Surrogate-model predictions

* TlAgTe(100) (Pnma) on top of C(100) (Fd-3m): ML-estimated r²SCAN+rVV10 interfacial work of separation 0.66 J/m²
* MgSiAs2(001) (I-42d) on top of CuAlO2(01-12) (R-3m): ML-estimated r²SCAN+rVV10 interfacial work of separation 1.03 J/m²
* YSi(010) (Cmcm) on top of In(101) (I4/mmm): ML-estimated r²SCAN+rVV10 interfacial work of separation 1.61 J/m²
* YCu5(0001) (P6/mmm) on top of Zr3O(0001) (R-3c): ML-estimated r²SCAN+rVV10 interfacial work of separation 3.62 J/m²
* CdTe(100) (F-43m) on top of ScPtSb(100) (F-43m): ML-estimated r²SCAN+rVV10 interfacial work of separation 1.41 J/m²
* Ca(111) (Fm-3m) on top of MgF2(101) (P4_2/mnm): ML-estimated r²SCAN+rVV10 (remark: this method failed a lab check: work of separation) interfacial work of separation 0.72 J/m²
* CsGeI3(11-20) (R3m) on top of CdS(110) (F-43m): ML-estimated r²SCAN+rVV10 interfacial work of separation 0.32 J/m²
* Ni3P(100) (I-4) on top of NiB(010) (Cmcm): ML-estimated r²SCAN+rVV10 interfacial work of separation 3.2 J/m²
* ScB2(10-11) (P6/mmm) on top of WS2(0001) (P6_3/mmc): ML-estimated r²SCAN+rVV10 (remark: this method failed a lab check: work of separation) interfacial work of separation 0.75 J/m²
* VTc(110) (Pm-3m) on top of ZrMo2(110) (Fd-3m): ML-estimated r²SCAN+rVV10 interfacial work of separation 5 J/m²
* Fe2B(001) (I4/mcm) on top of TiSi2(021) (Cmcm): ML-estimated r²SCAN+rVV10 interfacial work of separation 3.95 J/m²
* TiRu(110) (Pm-3m) on top of GdGaO3(100) (Pnma): ML-estimated r²SCAN+rVV10 (remark: this method failed a lab check: work of separation) interfacial work of separation 2.86 J/m²